# Surrogate-model predictions for known or invented materials (not first-principles results)

[ML-PBE0] ScZn₂Hf₂F₁₅ (R3c, No. 161): ε(0) = 6.7